Estimates for ideal, clean interfaces

a film of Ti(10-10) [P6_3/mmc] on YSi(010) [Cmcm] was studied in ML-estimated r2SCAN+rVV10, where its ideal work of separation (W_sep) equals 2.47 J/m². a film of CuS(0001) [P6_3/mmc] on CdTe(100) [F-43m] was studied in ML-estimated r2SCAN+rVV10 (remark: this method failed a lab check: work of separation), where its ideal work of separation (W_sep) equals 0.61 J/m².